Estimated by a model fitted to DFT

Crystal  Symmetry  System  Method  Remark  Result
beta-Ga2O3  C2/m  Cl-on-O substitution complexed with a Sr-on-Ga substitution (ClO–SrGa)  estimated HSE  -  association energy (positive = bound) for Cl_O (q = +1) + Sr_Ga (q = 0) -> (Cl_O–Sr_Ga) (q = +1) 0.25 eV
Si  -  interstitial C complexed with interstitial Cl (C_i–Cl_i)  ML-predicted HSE  -  association energy (positive = bound) for neutral pair from neutral constituents 2.21 eV
baddeleyite (ZrO2)  -  Al-on-Zr substitution complexed with a B-on-Zr substitution (AlZr–BZr)  ML-HSE  shallow levels aren't counted  (0/+) thermodynamic transition level above the valence band edge 0.73 eV
sapphire (Al2O3)  -  Fe-on-Al substitution complexed with a La-on-Al substitution (FeAl–LaAl)  estimated HSE  shallow levels aren't counted  (2-/-) thermodynamic transition level below the conduction band edge 0.74 eV
zinc-blende InP  F-43m  C on P's site next to Hf on In's site  surrogate HSE  -  association energy (positive = bound) for neutral pair from neutral constituents 1.77 eV
Ge  -  interstitial Fe diffusion, q=+2  ML-r²SCAN  -  migration barrier 0.43 eV
4H-SiC  -  diffusion of the S_C-V_C complex, q=-2  ML-r²SCAN  -  migration barrier 3.81 eV
ordered Hf0.5Zr0.5O2  Pc  Cd-on-Hf substitution complexed with antisite Hf on the Zr sublattice (CdHf–HfZr), atomically ordered alloy  surrogate HSE  -  association energy (positive = bound) for EF = Ev + Eg/2 0.14 eV
rutile TiO2  -  As-on-Ti substitution complexed with a Ga-on-Ti substitution (AsTi–GaTi)  surrogate HSE  shallow levels aren't counted  (2-/0) thermodynamic transition level above the valence band edge 2.82 eV
GaN (gallium nitride)  -  Sc-on-Ga substitution complexed with interstitial vanadium  surrogate HSE  -  association energy (positive = bound) for n-type limit, EF = Ec 0.49 eV
GaAs (gallium arsenide)  -  Re-on-Ga substitution complexed with interstitial H (Re_Ga–H_i)  estimated HSE  shallow levels aren't counted  (-/0) thermodynamic transition level above the valence band edge 0.95 eV
AlN (aluminum nitride)  -  interstitial Co diffusion, q=+2  estimated r²SCAN  -  migration barrier 1.57 eV